Al2 Ge1 Se1 (Pna2₁), Vac_Al / ML-HSE06 hybrid DFT (remark: further charges may be stable) / (0/+) charge transition level above the VBM 0.50 eV
LaVO4 (Pbcn), interstitial H / ML-r2SCAN with HSE06 band edges (remark: further charges may be stable) / (0/+) charge transition level above the VBM 3.39 eV
Cu3 Se4 V1 (P4̄3m), Co_Cu / ML-r2SCAN with HSE06 band edges (remark: further charges may be stable) / (0/+) charge transition level above the VBM 0.32 eV
Zn2SiO4 (Pnma), Mn on Zn's site / ML-HSE06 hybrid DFT (remark: further charges may be stable) / (0/+) charge transition level above the VBM 1.35 eV
Ge1 H12 K2 N6 (R3̄), Vac_H / ML-r2SCAN with HSE06 band edges (remark: further charges may be stable) / (0/+) charge transition level above the VBM 1.96 eV
Al2 S1 Se2 (R3m), F_S / ML-DD-RSH-CAM (remark: further charges may be stable) / (0/+) charge transition level above the VBM 2.40 eV
Bi1 Mg1 O5 V1 (P2₁/c), Hᵢ / ML-HSE06 hybrid DFT (remark: further charges may be stable) / (0/+) charge transition level above the VBM 2.86 eV
Ca1 Cs2 F2 H2 (P1̄), Vac_H / ML-DD-RSH-CAM (remark: further charges may be stable) / (0/+) charge transition level above the VBM 4.27 eV
Ba1 Ca2 O8 V2 (P2₁/c), Ca_Ba / ML-r2SCAN with HSE06 band edges (remark: further charges may be stable) / (0/+) charge transition level above the VBM 0.99 eV
Mg2GeSe4 (Pnma), Tm on Mg's site / ML-HSE06 hybrid DFT (remark: further charges may be stable; 4f levels left out) / (0/+) charge transition level above the VBM 2.19 eV
ZnInAsTe (R3m), Se on As's site / ML-HSE06 hybrid DFT (remark: further charges may be stable) / (0/+) charge transition level above the VBM 1.03 eV
MgZnS2 (Pna21), Ga on Mg's site / ML-HSE06 hybrid DFT (remark: further charges may be stable) / (0/+) charge transition level above the VBM 3.45 eV